Learned estimates of DFT results (not simulated directly)

TlSnAsS$_3$(001) slab in No. 64, from the bulk band edges; ML-HSE06; IP: 5.18 eV
Ti$_5$Ga$_2$Si$_5$Ir$_8$ in No. 47; ML-r2SCAN, from the Fermi surface; average plasma frequency: 2.39 eV
cubic KF (100)/tetragonal Ga$_2$AsP (001) [zincblende (100)]; ML-r2SCAN+rVV10 with HSE06 band edges; VBM of KF relative to Ga$_2$AsP: -5.31 eV
NaAl5ON5H in C2/m, Na on Al's site; ML-DD-RSH-CAM (remark: further charges may be stable); (1+/0) thermodynamic transition level above the valence band edge: 1.27 eV
K$_6$Si$_{10}$O$_{23}$(010) slab in No. 38, from the bulk band edges; ML-r2SCAN; IP: 5.97 eV
R-3m KErS2(10-14) on Amm2 BaTiO3(100), fit 2; ML-r2SCAN+rVV10 with HSE06 band edges (remark: 4f levels left out); VBM of KErS$_2$ relative to BaTiO$_3$: 1.95 eV
largely disordered AuTi/amorphous ZrO$_2$ gate stack; ML-r2SCAN (remark: a learned potential made the glass; this method failed a lab check); Φ$_m$,eff: 3.81 eV
PtSi$_2$O$_6$ in No. 15; ML-r2SCAN and r2SCAN+rVV10; ε(0): 5.73
Zr5PtZn3 in P63/mcm; ML-r2SCAN; ΔE$_f$: -0.45 eV/atom
FeCaMnSe$_3$ in No. 71, absolute temperature 300 K; ML-r2SCAN+rVV10; isotopically pure lattice thermal conductivity: 1.82 W m⁻¹ K⁻¹
GdOsB$_2$ in No. 62; ML-r2SCAN; ΔE$_f$: -0.57 eV/atom
Ga$_3$Co$_4$WF$_{21}$ in No. 1; ML-r2SCAN+U; modulus of elasticity in shear: 28.2 GPa